Machine-learning estimates, not calculations

According to ML-predicted r²SCAN+rVV10, the Y(0001)/HfO₂(111) (baddeleyite structure) interface (remark: this method failed a lab check: a work of adhesion's change between two substrates) has an interfacial cleavage energy of 2 J m-2.
According to ML-predicted r²SCAN+rVV10, TaRu(110) on a CoSi(100) substrate has a work of separation (WoS) of 4.5 J m-2.
At the ML-predicted r²SCAN+rVV10 level, Fm-3m Ag(111) on Imm2 Cu2GeTe3(010) shows a work of separation (WoS) of 0.9 J m-2.
According to ML-predicted r²SCAN+rVV10, Fm-3m ErSb(100) on F-43m ZnTe(100) (remark: this method failed a lab check: work of separation) has a work of separation (WoS) of 0.9 J m-2.
At the ML-predicted r²SCAN+rVV10 level, CrB₄(001) on a TaB(001) substrate shows a work of separation (WoS) of 4.5 J m-2.
At the ML-predicted r²SCAN+rVV10 level, Dy(101̄0) on a LaRu₂(111) substrate shows a work of separation (WoS) of 2.7 J m-2.
According to ML-predicted r²SCAN+rVV10, Ba(110) on Mo-ended SrMoO3(001) (cubic perovskite structure) (remark: this method has passed no lab check, and failed one on pairs that react) has an interfacial cleavage energy of 1.9 J m-2.
According to ML-predicted r²SCAN+rVV10, WC(101̄0) on a Li₃Sb(111) substrate (remark: this method failed a lab check: work of separation) has a work of separation (WoS) of 1.6 J m-2.
According to ML-predicted r²SCAN+rVV10, the Be(0001)/Si₃N₄(101̄0) (α-silicon nitride structure) interface (remark: this method failed its lab check) has an interfacial cleavage energy of 2.4 J m-2.
According to ML-predicted r²SCAN+rVV10, Im-3m Cr(100) on I-4 InPS4(100) (remark: this method failed a lab check: work of separation) has a work of separation (WoS) of 2.2 J m-2.
At the ML-predicted r²SCAN+rVV10 level, V₂GaC(101̄0) on a MgSiAs₂(101) substrate (remark: this method failed a lab check: work of separation) shows a work of separation (WoS) of 1.4 J m-2.
According to ML-predicted r²SCAN+rVV10, cubic ZnS(100) on a BeS(100) substrate has a work of separation (WoS) of 1.1 J m-2.
According to ML-predicted r²SCAN+rVV10, P6/mmm CoSn(10-10) on R-3m RbTmO2(10-11) (remark: this method failed a lab check: work of separation) has a work of separation (WoS) of 0.8 J m-2.
According to ML-predicted r²SCAN+rVV10, TiAl(101) on a Ti₂O₃(0001) substrate has a work of separation (WoS) of 2.3 J m-2.
According to ML-predicted r²SCAN+rVV10, Cs(100) on a WB(001) substrate has a work of separation (WoS) of 0.9 J m-2.
According to ML-predicted r²SCAN+rVV10, TaRu(110) on a BaNb₄O₆(001) substrate has a work of separation (WoS) of 2.4 J m-2.